Machine-learning estimates, not calculations

compound  theory  remark  result
Pm-3m NiAl(110) on Pm-3m ZrIr3(111)  ML-predicted r2SCAN+rVV10  -  work of interfacial separation 4.09 J/m²
P42/nmc HfO2(100) on P63mc ZnO(11-20)  ML-predicted r2SCAN+rVV10  -  work of interfacial separation 1.75 J/m²
PbTe (110) with a Ru₅Si₃ (110) overlayer  ML-predicted r2SCAN+rVV10  this method failed a lab check: work of separation  work of interfacial separation 1.92 J/m²
P21/m NbSe3(001) on I-42d CuGaSe2(101)  ML-predicted r2SCAN+rVV10  this method failed a lab check: work of separation  work of interfacial separation 0.44 J/m²
CoAsS (010) with a Zr₃Ge (100) overlayer  ML-predicted r2SCAN+rVV10  this method failed a lab check: work of separation  work of interfacial separation 3.55 J/m²
LaRh₂ (111) with a Pd (111) overlayer  ML-predicted r2SCAN+rVV10  -  work of interfacial separation 3.5 J/m²
ScSb (100) with a Ta₂C (0001) overlayer  ML-predicted r2SCAN+rVV10  -  work of interfacial separation 2.77 J/m²
ZrRu (111) with a hexagonal Co (0001) overlayer  ML-predicted r2SCAN+rVV10  -  work of interfacial separation 3.89 J/m²
TaAs (103) with a TiSi₂ (111) [Fddd] overlayer  ML-predicted r2SCAN+rVV10  -  work of interfacial separation 1.69 J/m²
V₃Si (100) with an YAg (110) overlayer  ML-predicted r2SCAN+rVV10  -  work of interfacial separation 2.92 J/m²
TiH₂ (101) with an InTe (110) overlayer  ML-predicted r2SCAN+rVV10  -  work of interfacial separation 1 J/m²
Ti-terminated Ti₂GaC (0001) covered by La (111)  ML-predicted r2SCAN+rVV10  this method has passed no lab check, and failed one on pairs that react  work of separation (WoS) 2.76 J/m²
FeRh (110) with a CuAu (110) overlayer  ML-predicted r2SCAN+rVV10  -  work of interfacial separation 3.32 J/m²
Pd₁₃Te₃ (100) with a Ti₄O₅ (001) overlayer  ML-predicted r2SCAN+rVV10  -  work of interfacial separation 2.63 J/m²
BaZrN₂ (001) with a BiOI (001) overlayer  ML-predicted r2SCAN+rVV10  -  work of interfacial separation 0.61 J/m²
CuRhO₂ (011̄2) with a Pd (110) overlayer  ML-predicted r2SCAN+rVV10  this method failed a lab check: work of separation  work of interfacial separation 2.16 J/m²
SnF₄ (001) with a NdZn (100) overlayer  ML-predicted r2SCAN+rVV10  this method failed a lab check: work of separation  work of interfacial separation 1.77 J/m²
In (001) with a NiSi (001) overlayer  ML-predicted r2SCAN+rVV10  -  work of interfacial separation 1.84 J/m²
CaCO₃ (213̄4) with a CaAg (010) overlayer  ML-predicted r2SCAN+rVV10  this method failed a lab check: work of separation  work of interfacial separation 1.08 J/m²
NaF (100) with a NiSi (001) overlayer  ML-predicted r2SCAN+rVV10  this method failed a lab check: work of separation  work of interfacial separation 0.59 J/m²
Ni₃C (101̄4) with a LiPd (101̄1) overlayer  ML-predicted r2SCAN+rVV10  -  work of interfacial separation 3.14 J/m²
SnO₂ (100) with an YSb (100) overlayer  ML-predicted r2SCAN+rVV10  this method failed a lab check: work of separation  work of interfacial separation 1.01 J/m²
Ta₃AlC₂ (0001) with a PdTe (0001) overlayer  ML-predicted r2SCAN+rVV10  -  work of interfacial separation 3.38 J/m²
RbLaO₂ (101̄4) with a Zr (101̄0) overlayer  ML-predicted r2SCAN+rVV10  this method failed a lab check: work of separation  work of interfacial separation 1.15 J/m²